Output of a DFT surrogate for materials that may not exist (not calculations).

ML-r2SCAN meta-GGA run on Sr2Pt3AuCu4 (space group Pm-3m) finished: absorptive part of the interband relative permittivity at 2 eV = 18.3
ML-r2SCAN meta-GGA run on Zr3Cu2Sn6Pt2 (space group I4/mmm) finished: absorptive part of the interband relative permittivity at 2 eV = 25.8
ML-r2SCAN meta-GGA run on TaFeVRu (space group P4mm) finished: absorptive part of the interband relative permittivity at 2 eV = 26.2
ML-r2SCAN meta-GGA run on HfMgSb2 (space group Amm2) finished: absorptive part of the interband relative permittivity at 2 eV = 15.2
ML-r2SCAN+rVV10 run on AuBi2Sb2 (space group C2/m) finished: absorptive part of the interband relative permittivity at 2 eV = 15.4
ML-r2SCAN meta-GGA run on ScV3C2Se2 (space group P3m1) finished: absorptive part of the interband relative permittivity at 2 eV = 13.9
ML-r2SCAN meta-GGA run on Ag4CoCu2In (space group R-3m) finished: absorptive part of the interband relative permittivity at 2 eV = 13.8
ML-r2SCAN meta-GGA run on Y4Rh7Si6 (space group Im-3m) finished: absorptive part of the interband relative permittivity at 2 eV = 25.7
ML-r2SCAN meta-GGA run on Hf3Pt2Au (space group P4/mmm) finished: absorptive part of the interband relative permittivity at 2 eV = 9.1
ML-r2SCAN+rVV10 run on Ba2Ag3SiBi4 (space group P-4m2) finished: absorptive part of the interband relative permittivity at 2 eV = 16.4
ML-r2SCAN meta-GGA run on Th2C (space group R-3m) finished: absorptive part of the interband relative permittivity at 2 eV = 17.2
ML-r2SCAN meta-GGA run on DyYNbIn (space group P3m1) finished: absorptive part of the interband relative permittivity at 2 eV = 19.2